Wherever a method is named below, the value is a machine-learned estimate of what it would give, not a calculation or measurement. Some random noise has been added.

If estimated HSE06 is used for a single N interstitial and a single Pd atom replacing Mg on neighbouring sites in rock-salt MgO (remark: all defects neutral), the resulting defect-defect binding energy is about 5.0 eV.
Density functional theory with estimated r2SCAN puts the segregation energy per dopant atom for C occupying one Si site placed at the NiSi2-on-SiGe(110) interface (remark: an idealized interface) at -0.32 eV.
[estimated HSE06] The binding energy (energy released when two neutral defects form a neutral pair) for Sn at a site normally held by Mo paired with an extra Pt atom on the monolayer at nearest-neighbour distance in monolayer MoSe2 is 2.4 eV.
The estimated r2SCAN value of the dopant segregation energy for a single Al atom replacing Si at an interface site in the Nb3In (relaxed from COD 1538629)/Si(111) stack (remark: an idealized interface) is about -1.4 eV.
